Estimated by a model fitted to DFT

estimated HSE06 gives the B-on-Hf substitution directly beside the In-on-Hf substitution in monoclinic HfO2 a neutral binding energy of 1.3 eV.
ML-predicted HSE06 predicts that Re at a site normally held by Al next to substitutional P on the O site in θ-Al2O3 has a binding energy of the pair in charge state 0 of 1.56 eV.
estimated HSE06 gives Li occupying one Ga site adjacent to the Ga_N substitutional defect in wurtzite GaN [P63mc] a binding energy (positive if they attract) (Fermi level at the valence band's top) of 5.97 eV.
ML-estimated HSE06 predicts that the Be-on-C substitution next to N on the C sublattice in 4H-SiC [P63mc] has a binding energy at E_F = the conduction band's bottom of 1.17 eV.